Surrogate-model predictions

the BaSnO₃(100) (Pm3̄m)/NaBr(110) (Fm3̄m) interface was studied in ML-r²SCAN+rVV10, where its work of separation equals 0.88 J/m².
Within ML-r²SCAN+rVV10, the Zr₂Ni(110) (I4/mcm)/Cs(110) (Im3̄m) interface is found to have a work of separation of 0.74 J/m².
the YH₂(110) (Fm3̄m)/Na₃Sb(0001) (P6₃/mmc) interface was studied in ML-r²SCAN+rVV10 (remark: this method failed a lab check: work of separation), where its work of separation equals 0.81 J/m².
Within ML-r²SCAN+rVV10, the Ag(110) (Fm3̄m)/CoSi₂(111) (Fm3̄m) interface is found to have a work of separation of 2.03 J/m².
Within ML-r²SCAN+rVV10, the Cr₅B₃(101) (I4/mcm)/PdCu₃(110) (Pm3̄m) interface is found to have a work of separation of 4.01 J/m².
the FePd(101) (P4/mmm)/YGe(010) (Cmcm) interface was studied in ML-r²SCAN+rVV10, where its work of separation equals 2.77 J/m².
the SrMg(111) (Pm3̄m)/LaSe(100) (Fm3̄m) interface was studied in ML-r²SCAN+rVV10, where its work of separation equals 0.88 J/m².
Within ML-r²SCAN+rVV10, the FeP₂(001) (Pnnm)/CaSc₂O₄(100) (Pnma) interface is found to have a work of separation of 0.87 J/m².
Im-3m Nb(110) on Pnma BiCuS2(001) was studied in ML-r²SCAN+rVV10 (remark: this method failed a lab check: work of separation), where its work of separation equals 3.13 J/m².
Within ML-r²SCAN+rVV10, the Se(101̄0) (P3₁21)/Fe₂O₃(0001) (R3̄c) interface is found to have a work of separation of 0.65 J/m².
Within ML-r²SCAN+rVV10, the NbRuSb(110) (F4̄3m)/As₂Se₃(010) (P2₁/c) interface is found to have a work of separation of 1.31 J/m².
Within ML-r²SCAN+rVV10, Pm-3m LaCd(100) on R-3m RbHoS2(11-20) (remark: this method failed a lab check: work of separation) is found to have a work of separation of 1.23 J/m².
Within ML-r²SCAN+rVV10, the NdTe(100) (Fm3̄m)/PdCoO₂(011̄2) (R3̄m) interface is found to have a work of separation of 2.13 J/m².
the YB₂(101̄1) (P6/mmm)/LaH₂(111) (Fm3̄m) interface was studied in ML-r²SCAN+rVV10, where its work of separation equals 1.57 J/m².
the CoPt(001) (P4/mmm)/K₂Se₃(010) (Cmc2₁) interface was studied in ML-r²SCAN+rVV10 (remark: this method failed a lab check: work of separation), where its work of separation equals 2.62 J/m².
Within ML-r²SCAN+rVV10, Pm-3m TmIn3(110) on Pnma YCrO3(001) (remark: this method failed a lab check: work of separation) is found to have a work of separation of 1.84 J/m².
P42/mnm TiO2(110) on I-42d ZnSnP2(101) was studied in ML-r²SCAN+rVV10, where its work of separation equals 0.69 J/m².
Within ML-r²SCAN+rVV10, the BaS₃(100) (P4̄2₁m)/SrIn₂P₂(0001) (P6₃/mmc) interface is found to have a work of separation of 1.58 J/m².
Within ML-r²SCAN+rVV10, the LiBr(100) (Fm3̄m)/CdCl₂(0001) (R3̄m) interface is found to have a work of separation of 0.17 J/m².
the CoSn(101̄0) (P6/mmm)/YP(100) (Fm3̄m) interface was studied in ML-r²SCAN+rVV10, where its work of separation equals 1.93 J/m².
the Zr(0001) (P6₃/mmc)/CaSnO₃(100) (Pnma) interface was studied in ML-r²SCAN+rVV10 (remark: this method failed a lab check: work of separation), where its work of separation equals 4.24 J/m².
Within ML-r²SCAN+rVV10, C2/m Nb2Se(001) on Fm-3m Co2FeAl(111) is found to have a work of separation of 2.29 J/m².
Within ML-r²SCAN+rVV10, a film of Pb(111) on Sn-terminated Zr₂SnC(0001) (remark: this method has passed no lab check, and failed one on pairs that react) is found to have a work of separation of 1.55 J/m².
the Ti₈C₅(0001) (R3̄m)/Ni(111) (Fm3̄m) interface was studied in ML-r²SCAN+rVV10, where its work of separation equals 5.19 J/m².